{"formula": "amorphous Al₂O₃–IrLu interface", "xc": "ML-DFT-r2SCAN", "remark": "a learned potential made the glass; this method failed a lab check", "effective work function of the metal on the dielectric [eV]": 3.62}
{"formula": "AgCl₂N₄S₄", "sg": "Pnma", "xc": "ML-r²SCAN+rVV10", "hole effective mass mp* [m_0]": 5.5}
{"formula": "AlCaSn₅", "sg": "P3̄m1", "case": "(0001) facet", "xc": "ML-DFT-r2SCAN", "E_vac − EF [eV]": 4.27}
{"formula": "As₃Ga", "sg": "P4̄m2", "xc": "ML-DFT-r2SCAN", "αV/3 at 300 K [ppm/K]": 7.1}
{"formula": "Hg2Zn3O5", "sg": "P-3m1", "xc": "ML-r²SCAN+rVV10", "incompressibility [GPa]": 115}
{"formula": "MoN₆WY₂", "sg": "Fm3̄m", "xc": "ML-DFT-PBEsol", "predicted electronic band gap [eV]": 0.00}
{"formula": "Co₃F₁₇LaZn₂", "sg": "P1̄", "xc": "ML-r²SCAN+U and HSE06", "high-frequency dielectric constant ε∞": 2.74}
{"formula": "α-GaF₃(101̄4) covered by cubic InSb(110)", "xc": "ML-r²SCAN+rVV10 with HSE06 band edges", "band offset VBM(InSb) − VBM(GaF₃) [eV]": 6.10}
{"formula": "C₇H₄ClO₅PZn₂", "sg": "P2₁/c", "xc": "ML-DFT-HSE06", "predicted electronic band gap [eV]": 4.86}
{"formula": "Ac₃Cu₂NdO₁₀Sr₂", "sg": "Amm2", "xc": "ML-DFT-HSE06", "remark": "4f levels left out", "predicted electronic band gap [eV]": 3.26}
{"formula": "In₂O₃-HfO₂-ZnO glass (34.5 mol% HfO₂ and 27.6 mol% ZnO, balance In₂O₃)", "xc": "ML-DFT-r2SCAN", "remark": "a learned potential made the glass", "total dielectric constant (electronic + ionic)": 16.9}
{"formula": "AgB₂CuSe₄", "sg": "P222₁", "xc": "ML-DFT-r2SCAN", "predicted electronic band gap [eV]": 1.76}
{"formula": "Ag₂GeS₄Sn", "sg": "Pmn2₁", "xc": "ML-HSE06+D3", "predicted electronic band gap [eV]": 2.24}
{"formula": "Ba3Al2O6", "sg": "I4/mmm", "xc": "ML-r²SCAN+rVV10", "formation energy from the elements [eV/atom]": -3.11}
{"formula": "Mg₂Pt₉Sc", "sg": "P4/mmm", "xc": "ML-DFT-r2SCAN", "incompressibility [GPa]": 210}
{"formula": "TaGe₂/6H-SiC(0001) interface", "xc": "ML-r²SCAN with HSE06 band edges", "remark": "this method failed a lab check", "ΦBn [eV]": 1.12}